Estimated by a model fitted to DFT

Compound	Method	Remark	Work of separation W_sep [J/m^2]
ZrRu(100) [Pm-3m]/BN(110) [F-43m] interface	ML-predicted r2SCAN+rVV10	this method failed a lab check: work of separation	2.7
Na(110) on LiF(110) (rock salt structure)	ML-predicted r2SCAN+rVV10	this method failed a lab check: a work of adhesion's change between two substrates	0.4
ThGe(100) [Fm-3m]/SnO(001) [P4/nmm] interface	ML-predicted r2SCAN+rVV10	this method failed a lab check: work of separation	0.7
Tb(0001) [P63/mmc]/KBr(100) [Fm-3m] interface	ML-predicted r2SCAN+rVV10	this method failed a lab check: work of separation	0.3
C2/c Cu6Sn5(110) on Cmcm Nb2B3(111)	ML-predicted r2SCAN+rVV10	-	2.8
Ta6S(100) [C2/c]/Si2N2O(100) [Cmc21] interface	ML-predicted r2SCAN+rVV10	this method failed a lab check: work of separation	3.3
Zr(10-11) [P63/mmc]/Ga2Te5(121) [I4/m] interface	ML-predicted r2SCAN+rVV10	this method failed a lab check: work of separation	2.9
P6/mmm YSi2(10-10) on I4/mcm Zr2Ni(101)	ML-predicted r2SCAN+rVV10	-	3.5